Estimates for ideal, clean interfaces

tetragonal NbP(101)/bcc Na(110); ML-r²SCAN+rVV10; work of separation W_sep 1.72 J m-2
monoclinic Pd7Se2(001)/orthorhombic Bi2TeO6(010); ML-r²SCAN+rVV10 (remark: this method failed a lab check: work of separation); work of separation W_sep 1.17 J m-2
cubic HfC(100)/trigonal CaMg2Bi2(10-11); ML-r²SCAN+rVV10 (remark: this method failed a lab check: work of separation); work of separation W_sep 0.76 J m-2
Pnnm CrB4(100) on P4/mmm FePt(001); ML-r²SCAN+rVV10; work of separation W_sep 6.66 J m-2
fcc Rh(100)/cubic RbCl(100); ML-r²SCAN+rVV10 (remark: this method failed a lab check: work of separation); work of separation W_sep 0.48 J m-2
bcc Li(110)/Ruddlesden-Popper Ba2ZrS4(001); ML-r²SCAN+rVV10 (remark: this method failed a lab check: work of separation); work of separation W_sep 0.87 J m-2
bcc W(110)/β-BaB2O4(11-20); ML-r²SCAN+rVV10 (remark: this method failed a lab check: work of separation); work of separation W_sep 1.07 J m-2
cubic LaMg2(100)/hexagonal Ti2InN(0001); ML-r²SCAN+rVV10; work of separation W_sep 2.55 J m-2
Cmcm YGe3(021) on Fm-3m InTe(111); ML-r²SCAN+rVV10; work of separation W_sep 0.98 J m-2
tetragonal ZrH2(101)/cubic BeSe(100); ML-r²SCAN+rVV10 (remark: this method failed a lab check: work of separation); work of separation W_sep 1.03 J m-2
tetragonal Bi2O2Te(112)/tetragonal SnO(001); ML-r²SCAN+rVV10; work of separation W_sep 0.34 J m-2
P6/mmm HfB2(10-11) on Pm-3m TlBr(110); ML-r²SCAN+rVV10 (remark: this method failed a lab check: work of separation); work of separation W_sep 0.96 J m-2
orthorhombic CoB(001)/tetragonal TlAlF4(001); ML-r²SCAN+rVV10 (remark: this method failed a lab check: work of separation); work of separation W_sep 0.6 J m-2
L12 ScRh3(111)/orthorhombic P(010); ML-r²SCAN+rVV10 (remark: this method failed a lab check: work of separation); work of separation W_sep 2.71 J m-2
P63/mmc Mo2GaC(10-12) on P21/m V2O5(001); ML-r²SCAN+rVV10 (remark: this method failed a lab check: work of separation); work of separation W_sep 1.73 J m-2
B2 HoMg(100)/pyrochlore La2Zr2O7(110); ML-r²SCAN+rVV10 (remark: this method failed a lab check: work of separation); work of separation W_sep 1.33 J m-2
P63/mmc TiSe(10-10) on P-421m BaS3(001); ML-r²SCAN+rVV10 (remark: this method failed a lab check: work of separation); work of separation W_sep 1.66 J m-2
R3m GeTe(11-20) on P2/c InTaO4(110); ML-r²SCAN+rVV10; work of separation W_sep 0.74 J m-2
WC-type MoP(10-10)/tetragonal YB4(001); ML-r²SCAN+rVV10; work of separation W_sep 3.15 J m-2
cubic AgBr(100)/cubic TiCoSb(110); ML-r²SCAN+rVV10; work of separation W_sep 1.34 J m-2
fcc Cu(100)/cubic Nb3Al2C(100); ML-r²SCAN+rVV10; work of separation W_sep 3.5 J m-2
Pb(001) bonded to B-terminated ZrB2(0001) (aluminium diboride type); ML-r²SCAN+rVV10 (remark: this method has passed no lab check, and failed one on pairs that react); work of separation W_sep 2.14 J m-2
Sr(001) bonded to Ti-terminated Ti2SC(0001) (211 MAX type); ML-r²SCAN+rVV10 (remark: this method has passed no lab check, and failed one on pairs that react); work of separation W_sep 1.57 J m-2
Re(0001) on IrO2(101) (rutile structure); ML-r²SCAN+rVV10 (remark: this method has passed no lab check, and failed one on pairs that react); work of separation W_sep 3.98 J m-2